Surrogate-model predictions

| Compound | Theory | Remark | Result |
|---|---|---|---|
| W(100) (Im-3m) on cubic Ni(111) | estimated r2SCAN+rVV10 | - | work of separation (WoS) 5.44 J/m2 |
| Ag(001) deposited on Na2O(110) | estimated r2SCAN+rVV10 | this method failed a lab check: a work of adhesion's change between two substrates | interfacial cleavage energy 0.95 J/m2 |
| P63/mmc SrIn2P2(0001) on R-3m NaYS2(0001) | estimated r2SCAN+rVV10 | - | work of separation (WoS) 0.42 J/m2 |
| cubic BAs(110) on tetragonal LaOF(100) | estimated r2SCAN+rVV10 | - | work of separation (WoS) 0.52 J/m2 |
| cubic BaSnO3(110) on cubic BAs(110) | estimated r2SCAN+rVV10 | - | work of separation (WoS) 2.2 J/m2 |
| Pm-3m ScRh3(111) on P4/nmm BiOI(001) | estimated r2SCAN+rVV10 | this method failed a lab check: work of separation | work of separation (WoS) 0.98 J/m2 |
| Pnma LaGaO3(001) on Pbca ZnAs(010) | estimated r2SCAN+rVV10 | - | work of separation (WoS) 1.07 J/m2 |
| P63/mmc Ti(10-11) on R-3m HgIn(10-14) | estimated r2SCAN+rVV10 | - | work of separation (WoS) 2.67 J/m2 |
| orthorhombic NiB(110) on rhombohedral Y6WO12(10-11) | estimated r2SCAN+rVV10 | this method failed a lab check: work of separation | work of separation (WoS) 1.47 J/m2 |
| Im-3m Cr(100) on Im-3m Cs(100) | estimated r2SCAN+rVV10 | - | work of separation (WoS) 0.59 J/m2 |
| Pnma ZrGe(010) on Fm-3m Pd(111) | estimated r2SCAN+rVV10 | - | work of separation (WoS) 4.03 J/m2 |
| hexagonal Tc(10-10) on orthorhombic AlInN2(110) [wurtzite (10-10)] | estimated r2SCAN+rVV10 | this method failed a lab check: work of separation | work of separation (WoS) 2.68 J/m2 |
| Ta(110) deposited on SnO2-terminated BaSnO3(001) | estimated r2SCAN+rVV10 | this method failed a lab check: a work of adhesion's change between two substrates | interfacial cleavage energy 3.42 J/m2 |
| hexagonal ThNi2(10-11) on tetragonal TiAl3(101) | estimated r2SCAN+rVV10 | - | work of separation (WoS) 3.25 J/m2 |
| orthorhombic VB(111) on orthorhombic CuTe(001) | estimated r2SCAN+rVV10 | - | work of separation (WoS) 1.15 J/m2 |
| tetragonal TiAl(001) on rhombohedral NiS(02-21) | estimated r2SCAN+rVV10 | - | work of separation (WoS) 4.41 J/m2 |